* CuCoF5 [C2/c]: ML-r²SCAN+U hole DOS effective mass 9.8 m_0
* Ta2YCuS5 [Pnma, no. 62]: ML-r²SCAN shifted to the HSE06 gap lowest photon energy with direct absorption coefficient α_dir ≥ 10 μm⁻¹ 1.60 eV